Estimates for ideal, clean interfaces

I4/mmm In(101) on Cmcm Sr2Ta2O7(010)
functional: surrogate r2SCAN+rVV10
remark: this method failed a lab check: work of separation
work of separation: 0.48 J/m²

tetragonal SrGa4(112) deposited on D0a TaNi3(010)
functional: surrogate r2SCAN+rVV10
work of separation: 3.58 J/m²

monoclinic Nb2Se3(10-1) deposited on trigonal AgScSe2(0001)
functional: surrogate r2SCAN+rVV10
remark: this method failed a lab check: work of separation
work of separation: 0.66 J/m²

rock-salt LaBi(100) deposited on trigonal TiTe2(0001)
functional: surrogate r2SCAN+rVV10
work of separation: 0.67 J/m²

Au(001) bonded to WSi2(101)
functional: surrogate r2SCAN+rVV10
remark: this method has passed no lab check, and failed one on pairs that react
work of separation: 2.83 J/m²

I4/mmm Sr2ZnN2(001) on R-3m Ca2PI(10-14)
functional: surrogate r2SCAN+rVV10
work of separation: 0.63 J/m²

B2 TiRe(111) deposited on rhombohedral CaPtF6(01-12)
functional: surrogate r2SCAN+rVV10
remark: this method failed a lab check: work of separation
work of separation: 4.76 J/m²

I41md TaAs(001) on F-43m GaSb(110)
functional: surrogate r2SCAN+rVV10
remark: this method failed a lab check: work of separation
work of separation: 2.6 J/m²

fcc Pd(100) deposited on rhombohedral Ba3As2O8(01-12)
functional: surrogate r2SCAN+rVV10
remark: this method failed a lab check: work of separation
work of separation: 0.83 J/m²

fcc Ni(110) deposited on β-YSF(0001)
functional: surrogate r2SCAN+rVV10
remark: this method failed a lab check: work of separation
work of separation: 0.9 J/m²

pyrite-type RuSe2(100) deposited on cubic GaSb(110)
functional: surrogate r2SCAN+rVV10
work of separation: 0.99 J/m²

P4/mmm MnPt(110) on P6/mmm YSi2(11-20)
functional: surrogate r2SCAN+rVV10
work of separation: 3.02 J/m²

ZrSi2-type HfGe2(010) deposited on hexagonal Cr2AlC(0001)
functional: surrogate r2SCAN+rVV10
work of separation: 4.25 J/m²

hexagonal Ru(10-11) deposited on SiO2(001) [P41212]
functional: surrogate r2SCAN+rVV10
remark: this method failed a lab check: work of separation
work of separation: 2.25 J/m²

anti-ThCr2Si2-type Gd2BiO2(103) deposited on orthorhombic Ta5B6(010)
functional: surrogate r2SCAN+rVV10
work of separation: 2.04 J/m²

tetragonal CuAl2(101) deposited on hexagonal WB2(0001)
functional: surrogate r2SCAN+rVV10
work of separation: 4.2 J/m²

cubic GaP(100) deposited on cubic Rb2O(100)
functional: surrogate r2SCAN+rVV10
work of separation: 0.51 J/m²

tetragonal TiGa3(112) deposited on cubic Cu3VS4(100)
functional: surrogate r2SCAN+rVV10
remark: this method failed a lab check: work of separation
work of separation: 1.46 J/m²

Im-3m W(100) on Fm-3m Co2FeAl(100)
functional: surrogate r2SCAN+rVV10
work of separation: 5.01 J/m²

cubic TmAu(100) deposited on B2 TiRe(110)
functional: surrogate r2SCAN+rVV10
work of separation: 3.49 J/m²

fcc Pt(110) deposited on tetragonal MgH2(110)
functional: surrogate r2SCAN+rVV10
remark: this method failed a lab check: work of separation
work of separation: 2.72 J/m²

Pd(111) on Ti-ended Ti2SnC(0001) (211 MAX structure)
functional: surrogate r2SCAN+rVV10
remark: this method has passed no lab check, and failed one on pairs that react
work of separation: 5.48 J/m²

tetragonal MgSiAs2(101) deposited on tetragonal Ga2Te5(121)
functional: surrogate r2SCAN+rVV10
work of separation: 0.7 J/m²

CsCl-type PrHg(111) deposited on tetragonal MgF2(100)
functional: surrogate r2SCAN+rVV10
remark: this method failed a lab check: work of separation
work of separation: 0.72 J/m²